Source of all values: a machine-learned model estimating the named method's output, not calculations or measurements. Some random noise has been added.

We report the surrogate HSE binding energy Eb (energy released on pairing) for neutral pair from neutral constituents for the Ti-B pair (Ti_i–B_i) in 2H-tungsten(IV) sulfide as 2.13 eV.
The short answer is that the surrogate r²SCAN best-site segregation energy for the amorphous Al0.5Ca0.5O0.91N0.23/Si3Ge(001) interface with Be at a site normally held by Si (remark: an idealized interface; a learned potential made the glass) is -0.37 eV.
With surrogate r²SCAN, the relaxed interfacial work of separation for Mo(110)/V-ended V3Si(001) with an amount of N equivalent to 0.83 ML between film and substrate (remark: not checked against measurements) is 3.1 J/m².
In surrogate r2SCAN+rVV10, the relaxed work of separation associated with the Cu(001)/W2C(111) stack with 1.2e15 N atoms per square centimetre between the layers (remark: this method has passed no lab check, and failed one on pairs that react) is about 2.17 J/m².
In the surrogate HSE description of the Fe_Si–Hf_i pair in Si, the pair binding energy (energy released on pairing) for neutral defects is about 2.50 eV.
The value we adopt for the surrogate HSE association energy for neutral defects (isolated defects minus complex) of F on O's site next to interstitial Li in α-quartz SiO2 (P3221) is 0.27 eV.
For the pairing energy (neutral defects, isolated defects minus complex) of the (Bi_As–Cl_i) defect complex in CuAu-I ordered In0.5Ga0.5As (P-4m2, No. 115, an ordered alloy), surrogate HSE yields 0.1 eV.
In this work, the relaxed work of adhesion for the Ag(001)/baddeleyite-structured ZrO2(-111) interface after the addition of an amount of C equivalent to 0.50 ML (remark: this method failed a lab check: a work of adhesion's change between two substrates) at the surrogate r2SCAN+rVV10 level is 0.9 J/m².
Based on surrogate HSE, the sequential binding energy (energy with which the preformed neutral cluster holds one further neutral interstitial) for Si containing the Hf interstitial attached to a cluster of one B substituted next to a vacancy is estimated at about 4.6 eV.
For the association energy (neutral defects, energy released on pairing) of interstitial Mn next to interstitial Zr in α-Al2O3 (R-3c), surrogate HSE yields 0.0 eV.
[surrogate HSE] The pairing energy (isolated defects minus complex) for neutral pair from neutral constituents for a complex of a magnesium-for-hafnium substitution and a nickel-for-hafnium substitution in monoclinic hafnium oxide is 0.8 eV.
With the surrogate r²SCAN functional, the bulk-to-interface segregation energy for the S-on-Ge substitution at an interface site in the Nb3Ge (A15)/Ge(110) stack (remark: an idealized interface) works out to -3.58 eV.
